Estimated by a model fitted to DFT

When Se interstitial [+2] in SiGe, ordered as zinc blende (the real alloy is random) is calculated with ML-r2SCAN, the migration barrier is 1.57 eV.
When Te_O with a neighbouring V_O carrying total charge +2 in α-Al2O3 is calculated with estimated r2SCAN, the migration enthalpy is 3.41 eV.
We ran surrogate r2SCAN on interstitially diffusing Ge [+4] in SnO2 (rutile) and found that its hopping barrier for long-range diffusion is 0.45 eV.
We ran ML-r2SCAN on Br_Si–V_Si pair in orthorhombic NiSi and found that its migration enthalpy is 1.56 eV.
When the -4 state of vacancy-assisted Ca on B sites (with V_B) in BN [F-43m] (zinc-blende) is calculated with ML-estimated HSE06, the migration barrier is 3.47 eV.
We ran ML-estimated r2SCAN on Co migration by the interstitial mechanism in C [Fd-3m] (diamond-cubic, charge +3) and found that its migration barrier is 2.35 eV.
When interstitial Ag atoms carrying total charge +2 in β-Ga2O3 is calculated with ML-r2SCAN, the diffusion barrier is 0.3 eV.
We ran estimated r2SCAN on diffusing Cd interstitials in charge state +2 in La2O3 (hexagonal) and found that its migration barrier is 0.82 eV.
When N_int with charge -3 in InP (zinc-blende) is calculated with ML-r2SCAN, the hopping barrier for long-range diffusion is 1.6 eV.
We ran ML-estimated r2SCAN on mobile interstitial Co, q = +3 in SiC [P63mc] (4H) and found that its migration barrier is 3.01 eV.
We ran ML-r2SCAN on the interstitial Mo atom, q = +1 in rutile GeO2 and found that its migration barrier is 1.39 eV.
When the -3 state of B_Y + V_Y complex in YOF [R-3m] (rhombohedral) is calculated with surrogate r2SCAN, the hopping barrier for long-range diffusion is 2.57 eV.
We ran ML-r2SCAN on the Ag interstitial [0] in LaAlO3 (rhombohedral) and found that its migration enthalpy is 1.17 eV.
When Al in interstitial configuration with charge -1 in hafnon, HfSiO4 is calculated with ML-estimated r2SCAN, the diffusion barrier is 1.07 eV.
We ran surrogate HSE06 on Br_O–V_O pair carrying total charge +3 in MgO [Fm-3m] (rock-salt) and found that its energy barrier for diffusion (excluding formation) is 2.39 eV.
When Fe_Co + V_Co complex in Co [P63/mmc] (hcp) is calculated with ML-r2SCAN, the migration enthalpy is 0.74 eV.